Machine-learning estimates, not calculations

1. Mo(100)/Lu$_{2}$SiO$_{5}$(10$\bar{1}$) interface: ML-estimated r²SCAN+rVV10 (remark: this method failed a lab check: work of separation) work of separation 1.75 J/m²
2. TiPtSn(110)/CrSi$_{2}$(10$\bar{1}$0) interface: ML-estimated r²SCAN+rVV10 work of separation 3.6 J/m²
3. CuAl$_{2}$(110)/Cu$_{2}$GeTe$_{3}$(010) interface: ML-estimated r²SCAN+rVV10 work of separation 1.05 J/m²
4. YGa$_{2}$(0001)/TiSi$_{2}$(001) (Fddd) interface: ML-estimated r²SCAN+rVV10 work of separation 2.51 J/m²
5. NbAs(001)/Ir$_{4}$Si$_{5}$(100) interface: ML-estimated r²SCAN+rVV10 work of separation 3.73 J/m²
6. Pnma Ni2Ge(100) on Cmcm BaZnOS(011): ML-estimated r²SCAN+rVV10 (remark: this method failed a lab check: work of separation) work of separation 1.29 J/m²
7. P63/mmc Tm(10-10) on R-3m NaN3(01-12): ML-estimated r²SCAN+rVV10 (remark: this method failed a lab check: work of separation) work of separation 1.33 J/m²
8. RbAgO(110)/monoclinic Al$_{2}$O$_{3}$(100) interface: ML-estimated r²SCAN+rVV10 work of separation 0.42 J/m²